compound, symmetry, functional, remark, result
amorphous Hf56Se23Nb12Ta9 oxide, -, ML-r2SCAN+rVV10, a learned potential made the glass, average bond length d_avg 2.030 angstrom
LiTiF6, P-1, ML-r2SCAN meta-GGA, -, single-crystal elastic constant C13 10 GPa